Q: What does ML-HSE06 give for the point defect Si_Mg in ordered MgSiAs1.5P0.5 (P4/ncc) (remark: further charges may be stable)?
A: The transition level above valence band (+1/0) is 1.30 eV.

Task: estimate the ML-r²SCAN result for SrGdSb (P4/nmm).
Answer: shear modulus 25.4 GPa

Task: estimate the ML-HSE06 with spin–orbit coupling result for Al0.25Ga0.75As0.25Sb0.75/In0.875Al0.125As0.5625Sb0.4375 on In0.75Al0.25As(001) (remark: this method failed a lab check).
Answer: hole barrier from the first layer into the second -0.05 eV

Task: estimate the ML-r²SCAN result for P/Ir site exchange in Ba7Ir12P12 (R-3m) (charge: 0).
Answer: energy to exchange two nearby atoms 2.19 eV

Q: What does ML-r2SCAN+D3 give for amorphous Ge0.14Si0.13S0.73 (remark: a learned potential made the glass)?
A: The estimated gap without tail states is 2.56 eV.

Task: estimate the ML model of a dielectric-dependent hybrid with spin–orbit coupling result for the interface of β-AlIn0.25Ga0.75O3 with β-Al1.25In0.5Ga0.25O3 on a (−201) β-Al0.5Ga1.5O3 substrate (remark: this method failed a lab check).
Answer: hole barrier from the first layer into the second -0.18 eV

Task: estimate the ML-r2SCAN+rVV10 result for C11H10Br2O2 (P-1).
Answer: estimated band gap 3.21 eV

Q: What does ML-r²SCAN give for Rh at infinite dilution in magnesium (P63/mmc)?
A: The heat of solution from its element is -0.95 eV.

Task: estimate the ML-r²SCAN result for the (21-30) surface of Al3Ru6Pt5Rh3 (P31m).
Answer: surface energy 2.30 J/m2

Q: What does ML-r2SCAN+rVV10 with HSE06 band edges give for the fluorite-type ThO2 (111)–Y (0001) interface?
A: The electron barrier is 1.29 eV.

Q: What does ML-r²SCAN give for Hf3ZrMn3ZnS12 (P-31m)?
A: The plasma frequency is 0.90 eV.

Q: What does ML-r²SCAN give for Ba4Zn3Cu3I4O8 (I4/mmm)?
A: The estimated band gap is 0.00 eV.